compound & space group & system & theory & ionization energy [eV] \\
\hline
Sb2O3 & P21/c & (001) surface, from the bulk band edges & ML-r²SCAN & 5.55 \\
Ag2CdTe2(011) surface & No. 62 & from the bulk band edges & ML-HSE06 & 5.26 \\
SrTiF6 & P-1 & (001) surface, from the bulk band edges & ML-r²SCAN & 9.90 \\
Lu3GdS6(211) surface & No. 88 & from the bulk band edges & ML-HSE06 & 6.45 \\
GeSi4Se6(110) surface & No. 216 & from the bulk band edges & ML-r2SCAN+rVV10 & 5.68 \\
TcNiCu2O4(001) surface & No. 2 & from the bulk band edges & ML-HSE06 & 5.48 \\
Zn2Mg7O9 & P-1 & (01-1) surface, from the bulk band edges & ML-r²SCAN & 5.12 \\
PdBi2Cu8O10(20-1) surface & No. 15 & from the bulk band edges & ML-r²SCAN & 4.76 \\